Surrogate-model predictions

We ran ML-estimated r²SCAN+rVV10 on the fcc Au(110)/orthorhombic MgSiN2(010) interface (remark: this method failed a lab check: work of separation) and found that its ideal work of separation (W_sep) is 1.26 J/m².